Values estimated by a neural network for real and hypothetical materials (not first-principles results).

We ran ML-r²SCAN on Al4ZnAs4S (space group No. 160) and found that its frequency of the most intense IR-active phonon is 374 cm^-1. We ran ML-r²SCAN+U and HSE06 on MnCaF4 (space group No. 14) and found that its frequency of the most intense IR-active phonon is 328 cm^-1.